Machine-learning estimates, not calculations

When vacancy-assisted As on Te sites (with V_Te) in the +2 charge state in ZnTe (zinc-blende) is calculated with surrogate HSE06, the migration barrier is 1.4 eV.
When diffusing Pt interstitials in charge state +2 in MgO (rock-salt) is calculated with ML-predicted HSE06, the rate-limiting migration barrier is 1.42 eV.